# Properties predicted by machine learning for known or invented materials

ML-r2SCAN on a learned potential's paths run on Ag₂MgGeS₄ in I4̄, #82, migration of the Ag vacancy, ion charge: 1, path: the easiest finished: migration barrier = 0.59 eV
ML-HSE06 run on MnNi₂Sb₂(AsO₄)₆ in R3̄, #148 finished: electronic permittivity = 3.25
ML-r2SCAN+rVV10 run on 1L-PtSe₂ on a VN(100) electrode finished: unrelaxed work of separation = 0.81 J/m²
ML-r2SCAN run on Cs2MgGe4 in Pccn, temperature: 300 finished: mean lattice thermal conductivity with one isotope of each element at 300 K by the Boltzmann equation in r2SCAN = 0.44 W/(m K)
ML-r2SCAN run on amorphous silicon-nitrogen (81 at.% Si and 19 at.% N, ρ = 2.250 g/cm³) (remark: a learned potential made the glass) finished: static dielectric constant = 15.0
ML-r2SCAN+rVV10 run on rhombohedral Sb(0001)/rutile-type CoF₂(100) stack, lattice match 2 (remark: this method failed a lab check) finished: work of separation = 0.28 J/m²
ML-r2SCAN run on CaAgGe₂O₆ in C2/c, #15 finished: hole mass = 7.8 m_e
ML-r2SCAN run on BaSr2GeO5 in Ia-3 finished: mean linear thermal expansion at 300 K = 12.4 ppm/K
ML-r2SCAN run on CoAl/ZnSe(001) Schottky contact finished: interface energy = 1.22 J/m²
an ML model of a dielectric-dependent hybrid with spin–orbit coupling run on β-Al₀.₇₅In₀.₅Ga₀.₇₅O₃/β-Al₀.₂₅In₀.₂₅Ga₁.₅O₃ heterojunction, (010) orientation, at the in-plane lattice constant of β-Ga₂O₃ (remark: this method failed a lab check) finished: electron barrier from the first layer into the second = 0.03 eV
ML-r2SCAN run on BaRuV2O8 in P-3m1 finished: electronic permittivity = 5.17
ML-r2SCAN run on cadmium aluminum bismuth telluride (CdAlBiTe) in Pmn2₁, #31, neutral Te-site vacancy, Te-rich finished: defect formation energy = 2.71 eV